About these data: all values are estimated by a machine-learned model of the named method and are neither calculated nor measured. Some random noise has been added.

System: a substitutional Al atom next to a substitutional Cl atom in diamond cubic silicon; functional: estimated DFT-HSE06; complex binding energy (neutral defects, isolated defects minus complex): 1.9 eV.
For Cr at an interstitial site next to Na at an interstitial site (Cr_{i}–Na_{i}) in diamond cubic Si (Fd-3m, No. 227), we find the estimated DFT-HSE06 E_b (neutral pair from neutral constituents, positive = bound) to be 0.6 eV.
For interstitial C next to interstitial Ru in zinc-blende SiGe (F-43m, an ordered alloy), the binding energy (positive if they attract) (between neutral defects) at the estimated DFT-HSE06 level of theory is 0.6 eV.
For the Fe_i defect attached to a single Se3V defect in diamond cubic Si (Fd-3m), the neutral-interstitial binding energy at the estimated DFT-HSE06 level of theory is about 1.1 eV.
Checked the estimated DFT-HSE06 association energy (neutral pair from neutral constituents, energy cost of separating the pair) for the (Hf_i–N_Si) defect complex in zinc blende Si0.5Ge0.5 (F-43m, No. 216, atomically ordered alloy) and got 2.6 eV.
We report the estimated DFT-HSE06 pairing energy (neutral defects, > 0 is attractive) for Al on Si's site next to Sb on Si's site in diamond cubic Si (Fd-3m) as 1.8 eV.
For an Ag_{i}-Cr_{i} pair in diamond cubic silicon (#227), the binding energy (positive if they attract) (between neutral defects) at the estimated DFT-HSE06 level of theory is about 0.63 eV.
For a cluster of three Te substituted next to a vacancy in diamond cubic silicon (Fd$\bar{3}$m) with a single zirconium interstitial attached, the estimated DFT-HSE06 sequential binding energy (energy with which the preformed neutral cluster holds one further neutral interstitial) is 1.0 eV.
Using estimated DFT-HSE06, we find that the trap binding energy (last interstitial only, all species neutral, positive if trapped) for the In3V cluster in Ge after capturing an interstitial copper atom is about 1.42 eV.
The estimated DFT-HSE06 result for the association energy (neutral defects, isolated defects minus complex) of the Se(Si)–Oᵢ complex in diamond cubic silicon (Fd3̄m) is 0.66 eV.
For the vacancy-centred ZnBi3V cluster in diamond cubic Si (Fd-3m), the cluster binding energy (isolated neutral vacancy and dopants minus the neutral cluster) expected from estimated DFT-HSE06 is 7.6 eV.
Result for an extra platinum atom between lattice sites trapped by a vacancy with one In on neighbouring lattice sites in diamond cubic Si, estimated DFT-HSE06 level, neutral-interstitial binding energy: 4.10 eV.
We report the estimated DFT-HSE06 full dissociation energy (cost of separating the cluster into a vacancy and individual dopants, all neutral) for a dopant-vacancy complex of composition GeSe2V in diamond cubic Si (Fd-3m) as 5.96 eV.
